Estimates, from a fitted model

ML-estimated band gap [eV]:
CsBiO<sub>2</sub>: 2.9
K<sub>8</sub>Zn<sub>16.11</sub>Cu<sub>1.89</sub>Sb<sub>28</sub>: 0.62
Ge0.2Te0.06Pb0.94Se0.8: 0.51
Ba<sub>0.2</sub>K<sub>0.8</sub>Dy<sub>2</sub>Ag<sub>3</sub>Te<sub>5</sub>: 1.2
LiTbBiO4: 2.3
Cs<sub>6</sub>Li<sub>4</sub>Be<sub>2</sub>Se<sub>3</sub>Cl<sub>20</sub>: 3.3
Sn(YS<sub>2</sub>)<sub>2</sub>: 1.9
Ba<sub>3</sub>ZrC<sub>2</sub>O<sub>9</sub>: 5.2
Na<sub>2</sub>CdGe<sub>0.1</sub>Sn<sub>0.9</sub>S<sub>4</sub>: 2.6
Mn0.9Zr0.1Se2: 1.3
K<sub>2</sub>Sn<sub>3</sub>Sb<sub>2</sub>Se<sub>10</sub>: 1.5
NaIn0.91Co0.09O2: 3.0
Zn<sub>1.6</sub>Cd<sub>1.4</sub>P<sub>2</sub>: 1.0
I2.9Br0.1H5O3N2: 2.5
Ba<sub>0.16</sub>Eu<sub>1.84</sub>SiS<sub>4</sub>: 2.2
Ba4Sb3S7.98H0.02Cl: 2.1
GaSb0.61P0.39: 1.2
In0.95Bi0.05Br: 1.9
Lu<sub>2</sub>FeCrSe<sub>6</sub>: 0.50
monoclinic PSb(SeO<sub>4</sub>)<sub>2</sub> (P2<sub>1</sub>/c): 4.1
orthorhombic TiTeO<sub>4</sub> (Cmmm): 3.2
monoclinic Bi<sub>0.96</sub>Dy<sub>0.04</sub>VO<sub>4</sub> (C2/c): 2.6
KCoCO3F: 4.1
K3In2Br9: 3.5